{"formula": "Ra2AcV3Si6Sn3", "sg": "I4/mmm", "xc": "ML-PBEsol", "bulk modulus [GPa]": 69}
{"formula": "Mn3Cu5Te12", "sg": "Pa-3", "xc": "ML-r2SCAN", "bulk modulus [GPa]": 44.3}
{"formula": "Tm3Nb7B14Ru9", "sg": "Pnma", "xc": "ML-r2SCAN", "bulk modulus [GPa]": 254}
{"formula": "K35Cu3Si40Pd2", "sg": "P4mm", "xc": "ML-r2SCAN", "bulk modulus [GPa]": 22.1}
{"formula": "Ba3Zn4Al4", "sg": "I-43m", "xc": "ML-r2SCAN+rVV10", "bulk modulus [GPa]": 45.4}
{"formula": "Ni5CuGa4", "sg": "P4/mmm", "xc": "ML-r2SCAN", "bulk modulus [GPa]": 181}
{"formula": "AgZn2GaS4", "sg": "I-42m", "xc": "ML-r2SCAN", "bulk modulus [GPa]": 74}
{"formula": "BMoO4", "sg": "P2/c", "xc": "ML-r2SCAN", "bulk modulus [GPa]": 173}
{"formula": "Hf2FS2", "sg": "R-3m", "xc": "ML-PBEsol", "bulk modulus [GPa]": 50.7}
{"formula": "YbMn4Ir2Au", "sg": "Imm2", "xc": "ML-r2SCAN", "bulk modulus [GPa]": 123}
{"formula": "Ba3Al4Ni7Pd", "sg": "P-3", "xc": "ML-r2SCAN", "bulk modulus [GPa]": 53}
{"formula": "ScPd9In2", "sg": "P6_3/mmc", "xc": "ML-r2SCAN", "bulk modulus [GPa]": 157}